Estimated by a model fitted to DFT

* AgCl(110) [Fm-3m] deposited on Ba3MgNb2O9(0001) [P-3m1]: ML-estimated r2SCAN+rVV10 work of separation 0.98 J/m²
* ScNi2(100) [Fd-3m] deposited on Co2MnAl(111) [Fm-3m]: ML-estimated r2SCAN+rVV10 work of separation 4.32 J/m²
* Pm-3m SrMg(110) on I-42d CuGaS2(101): ML-estimated r2SCAN+rVV10 (remark: this method failed a lab check: work of separation) work of separation 1.8 J/m²
* Os(0001) [P6_3/mmc] deposited on AlF3(10-14) [R-3c]: ML-estimated r2SCAN+rVV10 (remark: this method failed a lab check: work of separation) work of separation 0.62 J/m²
* Li(110) [Im-3m] deposited on PaN(100) [Fm-3m]: ML-estimated r2SCAN+rVV10 work of separation 1.32 J/m²
* Ga(010) on a MoO2(010) substrate: ML-estimated r2SCAN+rVV10 (remark: this method has passed no lab check, and failed one on pairs that react) work of separation 1.36 J/m²
* Ni3Sn4(001) [C2/m] deposited on Co2B(101) [I4/mcm]: ML-estimated r2SCAN+rVV10 work of separation 3.32 J/m²
* LiTa3O8(110) [C2/c] deposited on Li2O(111) [Fm-3m]: ML-estimated r2SCAN+rVV10 work of separation 0.37 J/m²
* Re(0001) on SiO2(001) (α-cristobalite structure): ML-estimated r2SCAN+rVV10 (remark: this method failed a lab check: a work of adhesion's change between two substrates) work of separation 2.58 J/m²
* I-42d AgGaS2(101) on F-43m AlAs(110): ML-estimated r2SCAN+rVV10 work of separation 0.79 J/m²
* F-43m ZnTe(111)B on F-43m CuI(111)B: ML-estimated r2SCAN+rVV10 work of separation 0.3 J/m²
* TiB2(10-11) [P6/mmm] deposited on Fe3O4(110) [Fd-3m]: ML-estimated r2SCAN+rVV10 work of separation 3.46 J/m²